# Values estimated by a neural network

tetragonal AgYTe2(100)/orthorhombic La4O4Se3(100) heterostructure | ML-r2SCAN+rVV10 with HSE06 band edges | valence offset (film less substrate) 0.13 eV
amorphous Zr19.1Hf13.3Al1.7O62.5N3.3 | ML-r2SCAN+rVV10 (remark: a learned potential made the glass) | formation energy -3.55 eV/atom
TiMo2PtRh2W2 [P-1, no. 2] | ML-r2SCAN meta-GGA | formation energy -0.31 eV/atom
La2MgPtO6 [P21/c, no. 14], N on the O site | ML-HSE06 hybrid DFT (remark: further charges may be stable) | transition level above valence band (+1/0) 0.96 eV
KRb3Be4In4Cl16 [P-1] | ML-r2SCAN+rVV10 (remark: without LO-TO splitting) | highest zone-center phonon frequency 650 cm-1
amorphous Ga39.8Mg3.9O41.7N14.6 | ML-r2SCAN meta-GGA (remark: a learned potential made the glass) | formation energy -1.85 eV/atom
amorphous IGO (Ga:In = 61:39) | ML-r2SCAN+rVV10 (remark: a learned potential made the glass) | density 5.96 g/cm³
SrSn0.75Ge0.25O3/CaHfO3 heterostructure, pseudomorphic on NaSbO3(001) | an ML model of a dielectric-dependent hybrid + SOC (remark: this method failed a lab check) | electron barrier from the first layer into the second 2.54 eV